The numbers that follow are not calculations or measurements: all are machine-learned estimates of what the specified method would give. Some random noise has been added.

As for Ta at an interstitial site at the SiGe(110) face beneath a layer of Al (remark: an idealized interface), the bulk-to-interface segregation energy with ML-r2SCAN comes out at -3.5 eV.
Next is the W_i defect at an interface site in the MoSi2/Ge(111) stack (remark: an idealized interface), where ML-r2SCAN puts the interface segregation energy at -3.8 eV.
Within the ML-r2SCAN approximation, the segregation energy (minimum dopant energy over interface sites minus its energy within the semiconductor) for an interstitial Li atom where CoSi meets Ge(111) (remark: an idealized interface) takes the value -0.64 eV.
With ML-r2SCAN, the interface segregation energy for the Se-on-Si substitution located at the Si(111)/BaGe boundary (remark: an idealized interface) is -2.55 eV.
For Hf at an interstitial site at the plane of contact between Ga (α-gallium) and Si(001) (remark: an idealized interface), ML-r2SCAN gives the segregation energy (minimum dopant energy over interface sites minus its energy within the semiconductor) as -3.2 eV.
In ML-r2SCAN, the bulk-to-interface segregation energy associated with Al substituting for Si in the interfacial region of Lu/Si(110) (remark: an idealized interface) is -1.3 eV.
The ML-r2SCAN value of the interfacial segregation energy (energy at the preferred interface site, taking the semiconductor interior as zero) for Pd2Ge on Si(111) with substitutional Ge on the Si site at the interface (remark: an idealized interface) is 0.04 eV.
